Approximate values from a learned model for real and hypothetical materials

With an ML model of a dielectric-dependent hybrid + SOC, we obtain for the β-In0.5Al1.5O3/β-Ga2O3 interface grown on β-Al0.25In0.25Ga1.5O3(010) (remark: this method failed a lab check) a ΔE_c (second layer relative to the first layer) of -0.84 eV.